Surrogate-model predictions

surrogate HSE06 gives Ga on Sn's site next to interstitial Co in cassiterite (SnO2) a binding energy (attraction positive) for Ga_Sn(-1) + Co_i(+1) → Ga_Sn–Co_i(0) of 0.82 eV.
ML-predicted HSE06 predicts that the Si_Ga-Cl_i pair in wurtzite GaN has a binding energy (positive if they attract) (Si_Ga(+1) + Cl_i(+1) → Si_Ga–Cl_i(+2)) of -0.36 eV.
estimated HSE06 predicts that a complex of an Al atom occupying a Si site and a K atom at an interstitial site in 4H-SiC (space group P63mc) has a neutral-state association energy of 3.63 eV.
ML-estimated HSE06 gives a nearest-neighbor pair of the Ga vacancy and Mn in place of one Zn atom in InGaZnO4 (space group P2/m) (an ordered alloy) a fixed-charge binding energy for Mn_Zn(0) + v_Ga(-2) → Mn_Zn–v_Ga(-2) of 0.86 eV.
ML-predicted HSE06 predicts that phosphorus substituting for indium paired with interstitial beryllium in bixbyite In2O3 has a binding energy associated with P_In(+2) + Be_i(+2) → P_In–Be_i(+4) of -0.52 eV.
ML-estimated HSE06 predicts that the Hf_Y-P_Y complex in C-type Y2O3 has a binding energy for all-neutral constituents of 0.92 eV.
ML-predicted HSE06 predicts that a nearest-neighbor pair of Na replacing a Zr atom and a C atom occupying an O site in monoclinic ZrO2 has a binding energy (positive if they attract) (between neutral defects) of 8.28 eV.
ML-HSE06 predicts that a complex of a single Sn atom replacing Al and the C-on-Al substitution at nearest-neighbour separation in θ-Al2O3 has a binding energy of the -3 complex of 1.03 eV.